Estimated by a model fitted to DFT

According to ML-predicted r2SCAN+rVV10, SrTl (110) on a LaRh (010) substrate has a work of separation W_sep of 1.16 J/m2.

According to ML-predicted r2SCAN+rVV10, Co2Al9 (001) on a BaHCl (101) substrate (remark: this method failed a lab check: work of separation) has a work of separation W_sep of 0.85 J/m2.

According to ML-predicted r2SCAN+rVV10, TiC (100) on a NdN (100) substrate (remark: this method failed a lab check: work of separation) has a work of separation W_sep of 1.4 J/m2.

At the ML-predicted r2SCAN+rVV10 level, Pb (100) on a BaNiO3 (11-20) substrate (remark: this method failed a lab check: work of separation) shows a work of separation W_sep of 0.99 J/m2.

According to ML-predicted r2SCAN+rVV10, hexagonal GaN (0001)B on a Si (111) substrate has a work of separation W_sep of 2.42 J/m2.

According to ML-predicted r2SCAN+rVV10, P-3m1 TiTe2(0001) on Fm-3m CeO2(111) (remark: this method failed a lab check: work of separation) has a work of separation W_sep of 0.47 J/m2.

At the ML-predicted r2SCAN+rVV10 level, TiC (100) on an OsSb2 (110) substrate (remark: this method failed a lab check: work of separation) shows a work of separation W_sep of 1.09 J/m2.

According to ML-predicted r2SCAN+rVV10, Pb (111) on RuO2 (100) (remark: this method has passed no lab check, and failed one on pairs that react) has a work of separation W_sep of 1.09 J/m2.

At the ML-predicted r2SCAN+rVV10 level, YCuO2 (11-20) on a BaPdS2 (110) substrate shows a work of separation W_sep of 1.25 J/m2.

According to ML-predicted r2SCAN+rVV10, hexagonal La (0001) on a β-Co (110) substrate has a work of separation W_sep of 3.68 J/m2.

At the ML-predicted r2SCAN+rVV10 level, Fm-3m LaS(100) on I-42d AgGaS2(101) (remark: this method failed a lab check: work of separation) shows a work of separation W_sep of 1.52 J/m2.

According to ML-predicted r2SCAN+rVV10, Sr(111) on LiGaO2(010) (β-NaFeO2 structure) (remark: this method failed a lab check: a work of adhesion's change between two substrates) has a work of separation W_sep of 2.02 J/m2.

At the ML-predicted r2SCAN+rVV10 level, ThRh3 (111) on a MgO (100) substrate (remark: this method failed a lab check: work of separation) shows a work of separation W_sep of 1.07 J/m2.

At the ML-predicted r2SCAN+rVV10 level, NiSb2 (010) on an YSi (001) substrate shows a work of separation W_sep of 1.42 J/m2.

According to ML-predicted r2SCAN+rVV10, Zr (0001) on a MnPt (001) substrate has a work of separation W_sep of 4.16 J/m2.

At the ML-predicted r2SCAN+rVV10 level, SrGa2Te4 (010) on a rhombohedral InSe (0001) substrate shows a work of separation W_sep of 0.24 J/m2.

At the ML-predicted r2SCAN+rVV10 level, P4/mmm CoPt(001) on P6222 NbSi2(10-10) shows a work of separation W_sep of 4.58 J/m2.

According to ML-predicted r2SCAN+rVV10, TiS3 (10-1) on a BaAu2O4 (112) substrate has a work of separation W_sep of 1.77 J/m2.

At the ML-predicted r2SCAN+rVV10 level, Pm-3m ThRh3(110) on Pnnm RuSb2(101) (remark: this method failed a lab check: work of separation) shows a work of separation W_sep of 3.4 J/m2.

According to ML-predicted r2SCAN+rVV10, InBr (010) on a BaTe (100) substrate has a work of separation W_sep of 0.37 J/m2.

According to ML-predicted r2SCAN+rVV10, Sn (100) on an As2Se3 (010) substrate (remark: this method failed a lab check: work of separation) has a work of separation W_sep of 0.41 J/m2.

At the ML-predicted r2SCAN+rVV10 level, C2/c Cu6Sn5(001) on P42/nmc HfO2(001) (remark: this method failed a lab check: work of separation) shows a work of separation W_sep of 0.78 J/m2.

According to ML-predicted r2SCAN+rVV10, cubic C (110) on a B (11-20) substrate has a work of separation W_sep of 3.9 J/m2.

At the ML-predicted r2SCAN+rVV10 level, TaS2 (0001) on a BP (110) substrate (remark: this method failed a lab check: work of separation) shows a work of separation W_sep of 0.44 J/m2.